Estimated by a model fitted to DFT

We ran ML-estimated r2SCAN+rVV10 on TlBr(100) with a SrRuO3(010) overlayer (remark: this method failed a lab check: work of separation) and found that its W_sep is 0.76 J m⁻².
We ran ML-estimated r2SCAN+rVV10 on La4O4Se3(100) with an Y5Ge3(10-10) overlayer (remark: this method failed a lab check: work of separation) and found that its W_sep is 1.9 J m⁻².
We ran ML-estimated r2SCAN+rVV10 on C2/m TaAs2(10-1) on Pnma MoGe2(100) and found that its W_sep is 2.91 J m⁻².
When TbZn(110) with a BaAg5(11-21) overlayer is calculated with ML-estimated r2SCAN+rVV10, the W_sep is 1.89 J m⁻².
When P-3m1 CaCd2P2(0001) on Pna21 MgSiN2(010) is calculated with ML-estimated r2SCAN+rVV10, the W_sep is 0.95 J m⁻².
We ran ML-estimated r2SCAN+rVV10 on NaBr(110) with a Cu6Sn5(100) overlayer (remark: this method failed a lab check: work of separation) and found that its W_sep is 0.43 J m⁻².
When In(101) on NbB(111) (CrB structure) is calculated with ML-estimated r2SCAN+rVV10 (remark: this method has passed no lab check, and failed one on pairs that react), the W_sep is 2.33 J m⁻².
We ran ML-estimated r2SCAN+rVV10 on CuAu(101) deposited on N-terminated tungsten carbide-type TaN(0001) (remark: this method has passed no lab check, and failed one on pairs that react) and found that its W_sep is 2.07 J m⁻².